At the ML-DD-RSH-CAM level, a Bi_{Sr} center in Sr-fresnoite (O8Si2Sr2Ti) (remark: further charges may be stable) shows a charge-state transition level (0/-1) referenced to the VBM of 6.64 eV.
At the ML-DFT-HSE06 level, a v_{O} center in rhombohedral Mn2O6ScTa in R3, #146 (remark: further charges may be stable) shows a charge-state transition level (0/-1) referenced to the VBM of 3.86 eV.
At the ML-r2SCAN+rVV10 with HSE06 band edges level, a Bi_{In} center in triclinic BiIn2O5 in P1, #1 (remark: further charges may be stable) shows a charge-state transition level (0/-1) referenced to the VBM of 1.73 eV.
At the ML-DD-RSH-CAM level, a Zn_{N} center in orthorhombic N3TaZn2 in Cmc21, #36 (remark: further charges may be stable) shows a charge-state transition level (0/-1) referenced to the VBM of 3.08 eV.
At the ML-r2SCAN with HSE06 band edges level, a Ga_{Ge} center in trigonal GeO4Si in P3121, #152 (remark: further charges may be stable) shows a charge-state transition level (0/-1) referenced to the VBM of 2.32 eV.
According to ML-DFT-HSE06, a Bi_{Te} center in monoclinic tellurium(IV) oxide in C2/c, #15 (remark: further charges may be stable) has a charge-state transition level (0/-1) referenced to the VBM of 0.76 eV.
According to ML-DFT-HSE06, a Zr_{S} center in triclinic Cu6S10Sn6Te5Zr3 in P-1, #2 (remark: further charges may be stable) has a charge-state transition level (0/-1) referenced to the VBM of 0.48 eV.
According to ML-DFT-HSE06, Ge on As's site in FeAsTe in Pbca (remark: further charges may be stable) has a charge-state transition level (0/-1) referenced to the VBM of 0.46 eV.
At the ML-r2SCAN with HSE06 band edges level, N on O's site in BaSi4O9 in P321 (remark: further charges may be stable) shows a charge-state transition level (0/-1) referenced to the VBM of 2.49 eV.
According to ML-r2SCAN+rVV10 with HSE06 band edges, Sm on Pt's site in AgPtPS2 in Cmc21 (remark: further charges may be stable; 4f levels left out) has a charge-state transition level (0/-1) referenced to the VBM of 0.11 eV.
According to ML-r2SCAN with HSE06 band edges, a Li_{Ca} center in cubic Ca2FP in Fd-3m, #227 (remark: further charges may be stable) has a charge-state transition level (0/-1) referenced to the VBM of 0.46 eV.
According to ML-r2SCAN with HSE06 band edges, a Co_{Cu} center in trigonal Cu2GeS4Sr in P3121, #152 (remark: further charges may be stable) has a charge-state transition level (0/-1) referenced to the VBM of 2.34 eV.
At the ML-r2SCAN with HSE06 band edges level, a Se_{Cd} center in tetragonal cadmium selenogallate in I-4, #82 (remark: further charges may be stable) shows a charge-state transition level (0/-1) referenced to the VBM of 1.76 eV.
At the ML-DFT-HSE06 level, Ge on P's site in MgSiP2 in Pna21 (remark: further charges may be stable) shows a charge-state transition level (0/-1) referenced to the VBM of 1.15 eV.
At the ML-r2SCAN with HSE06 band edges level, F vacancy in BaCa3F8 in Pm-3m (remark: further charges may be stable) shows a charge-state transition level (0/-1) referenced to the VBM of 8.27 eV.
According to ML-DFT-HSE06, a v_{Hf} center in monoclinic Cs2F3HfO9Ta3 in P21/c, #14 (remark: further charges may be stable) has a charge-state transition level (0/-1) referenced to the VBM of 1.55 eV.